Machine-learning estimates for known or invented materials

Formula & Symmetry & System & Method & Surface energy [J/m²] \\
\hline
V3W4Mo4 & C2/m & (710) surface & ML-DFT (r2SCAN) & 3.38 \\
tetragonal ZrTiZnIn(112) slab & P4mm & - & ML-DFT (r2SCAN) & 1.56 \\
Cu3PSe2S2 & Pc & (011) surface & ML-DFT (r2SCAN) & 0.27 \\
orthorhombic TiTa$_{2}$Si$_{6}$(001) slab & Immm & - & ML-DFT (r2SCAN) & 2.22 \\
trigonal ZrRh$_{3}$Ni$_{2}$(0001) slab & P-3m1 & - & ML-DFT (r2SCAN) & 1.99 \\
tetragonal Ba$_{2}$SeS(100) slab & P4/mmm & - & ML-r2SCAN+rVV10 & 0.55 \\
hexagonal CsBiRh$_{3}$O$_{8}$(0001) slab & P6$_{3}$/mmc & - & ML-r2SCAN+U & 0.22 \\
monoclinic YMnP$_{2}$Ir$_{4}$Se$_{12}$(001) slab & C2 & - & ML-r2SCAN+rVV10 & 0.70 \\
triclinic Sc$_{3}$Al$_{6}$Fe$_{8}$Si$_{6}$Ge$_{4}$(111) slab & P-1 & - & ML-DFT (r2SCAN) & 1.62 \\
monoclinic As$_{2}$TeO$_{2}$(101) slab & C2/m & - & ML-r2SCAN+rVV10 & 0.23 \\
orthorhombic AgBi$_{5}$Nb$_{4}$Se$_{18}$(100) slab & Pmc2$_{1}$ & - & ML-DFT (r2SCAN) & 0.19 \\
hexagonal Pt$_{2}$HfSi(10-11) slab & P6$_{3}$/mmc & - & ML-DFT (r2SCAN) & 1.99 \\